# Approximate values from a learned model for materials that may not exist (not calculations)

When amorphous 84.4GeO$_2$·8.7Nb$_2$O$_5$·3.5B$_2$O$_3$·3.5Al$_2$O$_3$ is calculated with ML-r²SCAN with HSE06's shift (remark: a learned potential made the glass; this method failed a lab check), the predicted Tauc gap is 4.92 eV.